Machine-learning estimates, not calculations

Q: What does ML-estimated r2SCAN+rVV10 give for cubic MgAl2O4(100) with a body-centered cubic Ra(100) overlayer (remark: this method failed a lab check: work of separation)?
A: The work of separation is 1.49 J/m².

Task: estimate the ML-estimated r2SCAN+rVV10 result for cubic NbO(100) with a cubic Ir(110) overlayer.
Answer: work of separation 5.3 J/m²

Q: What does ML-estimated r2SCAN+rVV10 give for V(110)/N-terminated antiperovskite-type Ti3AlN(001) (remark: this method has passed no lab check, and failed one on pairs that react)?
A: The work of separation is 3.98 J/m².

Task: estimate the ML-estimated r2SCAN+rVV10 result for cubic ScPdSb(100) with a tetragonal Na2HgO2(001) overlayer.
Answer: work of separation 0.62 J/m²

Task: estimate the ML-estimated r2SCAN+rVV10 result for Mo(110) on SrF2(111) (fluorite structure) (remark: this method failed a lab check: a work of adhesion's change between two substrates).
Answer: work of separation 0.58 J/m²

Q: What does ML-estimated r2SCAN+rVV10 give for hexagonal InGaO3(0001) with a bct In(110) overlayer (remark: this method failed a lab check: work of separation)?
A: The work of separation is 1.14 J/m².

Task: estimate the ML-estimated r2SCAN+rVV10 result for cubic Laves phase YRh2(100) with a tetragonal BaNb4O6(001) overlayer.
Answer: work of separation 2.13 J/m²

Task: estimate the ML-estimated r2SCAN+rVV10 result for Pm-3m TmAu(110) on R-3c Al2O3(01-12) (remark: this method failed a lab check: work of separation).
Answer: work of separation 1.9 J/m²

Task: estimate the ML-estimated r2SCAN+rVV10 result for Fm-3m ZrB12(110) on Fd-3m Ca2Ta2O7(110) (remark: this method failed a lab check: work of separation).
Answer: work of separation 1.49 J/m²

Q: What does ML-estimated r2SCAN+rVV10 give for P63/mmc AlTi4N3(0001) on P-3m1 MgCl2(0001) (remark: this method failed a lab check: work of separation)?
A: The work of separation is 0.19 J/m².

Task: estimate the ML-estimated r2SCAN+rVV10 result for Imma BaAg2(112) on Fd-3m YPt2(110).
Answer: work of separation 2.27 J/m²

Task: estimate the ML-estimated r2SCAN+rVV10 result for orthorhombic BaI2(001) with a rutile-type RuO2(101) overlayer (remark: this method failed a lab check: work of separation).
Answer: work of separation 0.69 J/m²

Q: What does ML-estimated r2SCAN+rVV10 give for face-centered cubic Al(110) with a cubic ScAl3(110) overlayer?
A: The work of separation is 2.84 J/m².

Q: What does ML-estimated r2SCAN+rVV10 give for cubic RuSi(100) with a rutile-type CoF2(100) overlayer?
A: The work of separation is 0.86 J/m².

Task: estimate the ML-estimated r2SCAN+rVV10 result for K2NiF4-type Ba2ZrS4(101) with a CsCl-type TbMg(100) overlayer (remark: this method failed a lab check: work of separation).
Answer: work of separation 1.98 J/m²

Task: estimate the ML-estimated r2SCAN+rVV10 result for InSe(0001) [P63/mmc] with a B1 ThSe(100) overlayer (remark: this method failed a lab check: work of separation).
Answer: work of separation 0.46 J/m²

Task: estimate the ML-estimated r2SCAN+rVV10 result for Fm-3m Cu(110) on R-3m HgIn(10-14).
Answer: work of separation 2.18 J/m²

Task: estimate the ML-estimated r2SCAN+rVV10 result for Im-3m Li(100) on P42/nmc ZrO2(001) (remark: this method failed a lab check: work of separation).
Answer: work of separation 1.39 J/m²

Task: estimate the ML-estimated r2SCAN+rVV10 result for marcasite-type NiSb2(010) with a L12 TmIn3(111) overlayer.
Answer: work of separation 1.37 J/m²

Task: estimate the ML-estimated r2SCAN+rVV10 result for cubic LaPd3(111) with a cubic Fe(110) overlayer.
Answer: work of separation 2.9 J/m²

Task: estimate the ML-estimated r2SCAN+rVV10 result for Immm V3B4(001) on P42/mnm MgTa2O6(100) (remark: this method failed a lab check: work of separation).
Answer: work of separation 2.01 J/m²

Q: What does ML-estimated r2SCAN+rVV10 give for cubic GaN(110) with a monoclinic MoTe2(001) overlayer (remark: this method failed a lab check: work of separation)?
A: The work of separation is 0.45 J/m².

Q: What does ML-estimated r2SCAN+rVV10 give for cubic V3Ge(110) with a CsCl-type TbMg(111) overlayer?
A: The work of separation is 3.09 J/m².

Task: estimate the ML-estimated r2SCAN+rVV10 result for hexagonal NaO(0001) with a cubic VH2(111) overlayer (remark: this method failed a lab check: work of separation).
Answer: work of separation 0.97 J/m²